Output of a DFT surrogate for possibly hypothetical materials.

Crystal	Theory	Remark	VBO (first layer − the second layer) [eV]
InAs/AlAs1−xSbx (x = 0.875) heterostructure, strained to In0.875Al0.125As (001)	ML-HSE06 with spin–orbit coupling	this method failed a lab check	-0.17
In0.4375Al0.5Ga0.0625As0.75Sb0.25/AlAs0.25Sb0.75 on InAs(110)	ML-HSE06 with spin–orbit coupling	this method failed a lab check	-0.06